Surrogate-model predictions

ML-predicted HSE06 predicts that the Cl_As-Si_As pair in zinc-blende GaAs has a binding energy, neutral complex from neutral partners of 1.37 eV.
surrogate HSE06 predicts that As in place of one Ti atom paired with F on the O site in tetragonal SrTiO3 (remark: shallow levels aren't counted) has a position of the +2/0 level above the VBM of 2.88 eV.
ML-HSE06 gives a complex of substitutional Li on the Zr sublattice and a Zr vacancy in m-ZrO2 a binding energy (positive if they attract) (between neutral defects) of 1.26 eV.
surrogate HSE06 gives the C_S-Mg_Mo pair in molybdenite (MoS2) in P63/mmc (remark: shallow levels aren't counted) a ε(-1/-2) measured down from the conduction band edge of 0.54 eV.
ML-predicted r2SCAN gives interstitial Cl atoms in charge state +3 in bixbyite Y2O3 a long-range migration barrier of 2 eV.
ML-predicted HSE06 predicts that the Ga vacancy directly beside an interstitial Ni atom in wurtzite GaN in P63mc has a neutral complex dissociation energy of 3.96 eV.
estimated HSE06 predicts that a nearest-neighbor pair of a vacant Hf site and substitutional N on the O sublattice in monoclinic HfO2 has a binding energy of the neutral pair of 4.17 eV.
ML-HSE06 gives an extra H atom between lattice sites immediately neighbouring one Fe atom in an interstitial position in bulk hexagonal BN (remark: shallow levels aren't counted) a +2/+1 thermodynamic level (from VBM) of 0.36 eV.